{"formula": "AgRhP2O7", "sg": "P21, #4", "xc": "ML-r2SCAN+D4", "predicted band gap [eV]": 1.78}
{"formula": "Ce2SbO2", "sg": "I4/mmm, #139", "case": "(3 0 1) face", "xc": "ML-r²SCAN", "work function [eV]": 3.04}
{"formula": "Na(H3PO4)(H2PO4)", "sg": "P21/c, #14", "xc": "ML-r²SCAN", "hole mass [m_e]": 20.5}
{"formula": "crystalline Mo3NbSb4 on amorphous ZrO2 with 2 O/nm² between them", "xc": "ML-r²SCAN", "remark": "a learned potential made the glass", "unrelaxed work of separation [J/m²]": 1.81}